Estimated by a model fitted to DFT

- Im-3m Na(100) on P213 CoSi(110): ML-estimated r2SCAN+rVV10 work of separation 1.5 J/m²
- hexagonal Nb2GaC(0001) grown on tetragonal V5Si3(101): ML-estimated r2SCAN+rVV10 work of separation 4.8 J/m²
- fcc Pt(110) grown on tetragonal Ga2Te5(121): ML-estimated r2SCAN+rVV10 (remark: this method failed a lab check: work of separation) work of separation 2.7 J/m²
- cubic ScAl3(111) grown on trigonal GaAsO4(0001): ML-estimated r2SCAN+rVV10 (remark: this method failed a lab check: work of separation) work of separation 2.3 J/m²
- cubic RhSi(100) grown on rutile CoF2(100): ML-estimated r2SCAN+rVV10 (remark: this method failed a lab check: work of separation) work of separation 0.6 J/m²
- hexagonal AuSn(10-11) grown on hexagonal LaZn5(11-21): ML-estimated r2SCAN+rVV10 work of separation 2.2 J/m²
- orthorhombic ZrPtGe(001) grown on trigonal Nd2O2Se(0001): ML-estimated r2SCAN+rVV10 (remark: this method failed a lab check: work of separation) work of separation 1.7 J/m²
- P63/mmc Zr2InN(0001) on Pm-3m CuAu3(110): ML-estimated r2SCAN+rVV10 work of separation 3.8 J/m²
- bcc W(110) grown on C15 NdMg2(110): ML-estimated r2SCAN+rVV10 work of separation 3.1 J/m²
- L10 NbIr(100) grown on trigonal BaZnO2(10-10): ML-estimated r2SCAN+rVV10 (remark: this method failed a lab check: work of separation) work of separation 2.7 J/m²
- CsCl-type TbZn(110) grown on tetragonal AgAlS2(101): ML-estimated r2SCAN+rVV10 (remark: this method failed a lab check: work of separation) work of separation 1.9 J/m²
- tetragonal CoPt(101) grown on orthorhombic PtSi(011): ML-estimated r2SCAN+rVV10 work of separation 3.1 J/m²
- hexagonal MnAs(10-11) grown on trigonal CaMg2As2(0001): ML-estimated r2SCAN+rVV10 (remark: this method failed a lab check: work of separation) work of separation 1.1 J/m²
- Ca(111) bonded to ZnWO4(010) (wolframite type): ML-estimated r2SCAN+rVV10 (remark: this method failed a lab check: a work of adhesion's change between two substrates) work of separation 1.9 J/m²
- bcc Li(110) grown on rhombohedral KTbS2(10-14): ML-estimated r2SCAN+rVV10 (remark: this method failed a lab check: work of separation) work of separation 1 J/m²
- I4/mcm CuAl2(211) on Imm2 Cu2SnTe3(010): ML-estimated r2SCAN+rVV10 work of separation 1.1 J/m²
- R-3c Ni3C(01-12) on F-43m BN(111)A: ML-estimated r2SCAN+rVV10 (remark: this method failed a lab check: work of separation) work of separation 3.2 J/m²
- P21/m TaSe3(001) on Pnma ScAlO3(100): ML-estimated r2SCAN+rVV10 (remark: this method failed a lab check: work of separation) work of separation 0.6 J/m²
- tetragonal NiF2(100) grown on cubic InSb(111)A: ML-estimated r2SCAN+rVV10 work of separation 0.4 J/m²
- cubic ZrIr3(100) grown on hexagonal C(0001): ML-estimated r2SCAN+rVV10 work of separation 1 J/m²
- P6/mmm BaAg5(0001) on Cmcm SrSn(001): ML-estimated r2SCAN+rVV10 work of separation 1.3 J/m²
- cubic LaPd3(111) grown on spinel Mg2GeO4(111): ML-estimated r2SCAN+rVV10 (remark: this method failed a lab check: work of separation) work of separation 2.4 J/m²
- cubic BaNbO3(111) grown on orthorhombic Zr3AlN(001): ML-estimated r2SCAN+rVV10 work of separation 2.2 J/m²
- Pnma IrSi(011) on P6/mmm LaCu2(0001): ML-estimated r2SCAN+rVV10 work of separation 2.9 J/m²